Machine-learning estimates, not calculations

ZnGaInO4 (P2/m, No. 10), complex formed by a F interstitial and a Cr interstitial, an ordered alloy | ML-HSE06 hybrid DFT (remark: shallow levels aren't counted) | E(+1/0) - E_VBM 2.3 eV
4H-SiC (P63mc, No. 186), complex formed by a substitutional vanadium impurity at the Si site and a substitutional Al impurity at the C site | surrogate HSE06 hybrid DFT (remark: shallow levels aren't counted) | E(+3/+2) - E_VBM 0 eV
α-quartz SiO2 (P3221, No. 154), complex formed by a substitutional Te impurity at the O site and a substitutional Mg impurity at the Si site | estimated HSE06 hybrid DFT (remark: shallow levels aren't counted) | E(+2/+1) - E_VBM 1.71 eV
alpha-quartz GeO2 (P3121, No. 152), complex formed by a substitutional Zr impurity at the Ge site and a substitutional Ca impurity at the Ge site | surrogate HSE06 hybrid DFT (remark: shallow levels aren't counted) | E(0/-1) - E_VBM 2.54 eV
diamond cubic Si (Fd-3m), Cu on Si's site next to interstitial C | ML-estimated HSE06 hybrid DFT (remark: shallow levels aren't counted) | E(0/-1) - E_VBM 0.55 eV
zincblende InP (F-43m, No. 216), complex formed by a Cr interstitial and a substitutional S impurity at the P site | ML-estimated HSE06 hybrid DFT (remark: shallow levels aren't counted) | E(+3/+2) - E_VBM 0 eV
monoclinic ZrO2, complex formed by a substitutional Nb impurity at the Zr site and a substitutional Mg impurity at the Zr site | ML-estimated HSE06 hybrid DFT (remark: shallow levels aren't counted) | E(-1/-2) - E_VBM 4.24 eV
wurtzite GaN (P63mc), Mo on Ga's site next to Si on Ga's site | surrogate HSE06 hybrid DFT (remark: shallow levels aren't counted) | E(+4/+3) - E_VBM 0.29 eV
monoclinic Ga2O3, complex formed by a C interstitial and a substitutional N impurity at the O site | ML-predicted HSE06 hybrid DFT (remark: shallow levels aren't counted) | E(0/-1) - E_VBM 3.95 eV
2H-WS2 (P63/mmc, No. 194), complex formed by a vacant S site and a substitutional P impurity at the W site | estimated HSE06 hybrid DFT (remark: shallow levels aren't counted) | E(0/-1) - E_VBM 0.38 eV
bixbyite In2O3, complex formed by a H interstitial and a substitutional Ca impurity at the In site | ML-estimated HSE06 hybrid DFT (remark: shallow levels aren't counted) | E(+1/0) - E_VBM 0.33 eV
c-BAs, complex formed by a H interstitial and a substitutional Al impurity at the B site | ML-HSE06 hybrid DFT (remark: shallow levels aren't counted) | E(+1/0) - E_VBM 0.83 eV
corundum (Al2O3), complex formed by a Co interstitial and a substitutional Ti impurity at the Al site | estimated HSE06 hybrid DFT (remark: shallow levels aren't counted) | E(0/-1) - E_VBM 7.03 eV
monoclinic HfO2, complex formed by a substitutional W impurity at the Hf site and a substitutional K impurity at the Hf site | ML-estimated HSE06 hybrid DFT (remark: shallow levels aren't counted) | E(0/-1) - E_VBM 1.32 eV
CuAu-I ordered InGaAs2 (P-4m2), Ti on Ga's site next to a vacancy of In, an ordered alloy | ML-HSE06 hybrid DFT (remark: shallow levels aren't counted) | E(-1/-2) - E_VBM 0.55 eV
zincblende Si0.5Ge0.5, complex formed by a substitutional Ru impurity at the Ge site and a substitutional P impurity at the Si site, an ordered alloy | estimated HSE06 hybrid DFT (remark: shallow levels aren't counted) | E(0/-1) - E_VBM 0.98 eV
β-Si3N4, complex formed by a H interstitial and a substitutional Na impurity at the Si site | ML-predicted HSE06 hybrid DFT (remark: shallow levels aren't counted) | E(-1/-2) - E_VBM 1.83 eV
h-BN (P63/mmc, No. 194), complex formed by a substitutional Ti impurity at the B site and a substitutional Sb impurity at the B site | ML-predicted HSE06 hybrid DFT (remark: shallow levels aren't counted) | E(0/-1) - E_VBM 4.34 eV
cubic Y2O3 (Ia-3, No. 206), complex formed by an O interstitial and a substitutional P impurity at the Y site | ML-HSE06 hybrid DFT (remark: shallow levels aren't counted) | E(0/-2) - E_VBM 4.26 eV
ordered Hf0.5Zr0.5O2 (Pc, No. 7), complex formed by a substitutional Ti impurity at the Zr site and a substitutional Al impurity at the Zr site, an ordered alloy | ML-HSE06 hybrid DFT (remark: shallow levels aren't counted) | E(+1/0) - E_VBM 0.72 eV
zincite (ZnO), complex formed by a N interstitial and a substitutional S impurity at the O site | estimated HSE06 hybrid DFT (remark: shallow levels aren't counted) | E(+4/+2) - E_VBM 0.2 eV
tetragonal SrTiO3 (I4/mcm), Na on Sr's site next to Sb on Sr's site | ML-estimated HSE06 hybrid DFT (remark: shallow levels aren't counted) | E(+2/0) - E_VBM 1.88 eV
MgO (Fm-3m), Ge on Mg's site next to Ge on Mg's site | estimated HSE06 hybrid DFT (remark: shallow levels aren't counted) | E(+4/+2) - E_VBM 3.25 eV
w-AlN, complex formed by a substitutional Sn impurity at the Al site and a substitutional Ca impurity at the Al site | ML-HSE06 hybrid DFT (remark: shallow levels aren't counted) | E(+1/0) - E_VBM 0.66 eV